Estimates for ideal, clean interfaces

1. SiO2(001) (P4_12_12)/monoclinic HfZrO4(001) [ferroelectric hafnia (100)] interface: ML-predicted r²SCAN+rVV10 work per unit area to separate the interface into two free surfaces 3.13 J/m²
2. Pm(0001)/ZnV2O6(201) interface: ML-predicted r²SCAN+rVV10 (remark: this method failed a lab check: work of separation) work per unit area to separate the interface into two free surfaces 3.22 J/m²
3. ZnAs2(100)/Si3Ge(110) [diamond structure (100)] interface: ML-predicted r²SCAN+rVV10 work per unit area to separate the interface into two free surfaces 1.5 J/m²
4. P4/nmm LiOH(001) on R-3m NaYS2(10-14): ML-predicted r²SCAN+rVV10 work per unit area to separate the interface into two free surfaces 0.51 J/m²
5. Rh2P(100)/RbF(100) interface: ML-predicted r²SCAN+rVV10 (remark: this method failed a lab check: work of separation) work per unit area to separate the interface into two free surfaces 0.61 J/m²
6. PtS(101)/ScN(100) interface: ML-predicted r²SCAN+rVV10 work per unit area to separate the interface into two free surfaces 1.07 J/m²
7. Ni(100)/Hf2Si(001) interface: ML-predicted r²SCAN+rVV10 work per unit area to separate the interface into two free surfaces 4.66 J/m²
8. Ba4As2O(001)/InPO4(011) interface: ML-predicted r²SCAN+rVV10 work per unit area to separate the interface into two free surfaces 1.38 J/m²
9. F-43m ScPdSb(110) on Imma Zn2SnO4(100) [spinel (110)]: ML-predicted r²SCAN+rVV10 work per unit area to separate the interface into two free surfaces 2 J/m²
10. Pm-3m ThRh3(100) on Fm-3m Co2FeGa(111): ML-predicted r²SCAN+rVV10 work per unit area to separate the interface into two free surfaces 5.23 J/m²
11. DyCl3(010)/Cu3TaTe4(110) interface: ML-predicted r²SCAN+rVV10 work per unit area to separate the interface into two free surfaces 0.31 J/m²
12. V5Si3(110)/LaMg(110) interface: ML-predicted r²SCAN+rVV10 work per unit area to separate the interface into two free surfaces 2.84 J/m²